Estimates, from a fitted model

# ML-estimated bandgap [eV]; ML-estimated thermal conductivity [W m⁻¹ K⁻¹]; ML-estimated Debye temperature [K]; ML-estimated enthalpy of formation from the elements [eV/atom]
F$_{1.2}$H$_{0.8}$ | 9.28 2.83 226 -1.34
RbNbSe$_2$S$_7$ | 1.78 0.97 193 -0.64
Cs$_6$Rb$_2$Tb$_2$TlBr$_{17}$ | 4.11 0.326 118 -1.97
Cs$_6$PdC$_4$S$_6$ | 2.86 0.68 137 -0.74
Tm3Te4O12F | 3.94 1.15 289 -2.36
Er$_{0.8}$Yb$_{0.2}$AsO$_4$ | 4.95 6.3 433 -2.69
Mn2ZnMoO7 | 2.11 1.84 358 -1.96
CuBiSe$_2$ | 0.67 0.76 183 -0.31